Estimates, from a fitted model

For each compound: ML-estimated elastic constant C12 [GPa]; ML-estimated formation energy [eV/atom]; ML-estimated incompressibility [gigapascals]; ML-estimated melting point [K]
Na3CoBr5: 13.2 -1.44 17 698
KFe3H6Te2O14: 75 -1.38 80 953
NbNiGe: 156 -0.52 180 1785
Na2NiMoCl2O10: 20.4 -1.04 32 747
Mg0.99Mn0.01H2O2: 42.6 -1.92 41 1013
Si3Sn: 46.0 0.03 79 1160
CaCr2RuMnO7: 121 -2.22 170 1716
Co0.23B0.77: 133 -0.17 250 1748
ScZn26Rh2: 67 -0.23 100 1022
P0.2Zn0.8: 40.3 -0.06 58 696
La0.25Na0.75: 9.3 0.05 11 527
GdTlCu: 42.1 -0.37 69 1163
Gd3Fe5Se12: 34.6 -1.01 45 1338
Ge2Nd2O7: 87 -2.90 130 1739
Ag0.65Ge0.35: 71 0.05 90 840
Lu2Zr2O7: 105 -3.80 170 2553
LiCdF3: 48.1 -2.69 69 1099
CoCl3: 11.9 -0.87 23 515
Al1.02Fe0.6255Ru0.2085Cu0.146: 101 -0.37 160 1478
ZnCuF4: 66 -2.25 90 1092
Nb0.3Mo0.7: 158 -0.07 240 2536
Ta0.95Nb0.05O2: 137 -2.87 240 2229
Nd0.99Sn0.01: 24.5 -0.08 33 1249
Ba4LiCl3F6: 30.0 -3.66 49 1219
La1.47Ca0.53CuO4: 91 -2.78 120 1865
Ce0.8Ti0.2O2: 115 -3.67 190 2486
CaF4: 20.9 -2.44 29 559
RbSrCl3: 10.2 -2.63 22 1031
Zr2TaCl13: 7.7 -1.82 12 616
Tl2PdCl6 (Fm-3m, #225): 14.6 -0.86 18 600
Ce2.85Ho0.15Zn22: 48.9 -0.27 80 1256
Fe2.925Ca0.0794Sr0.0016Mg0.069Al1.9Si3O12: 111 -2.76 180 1730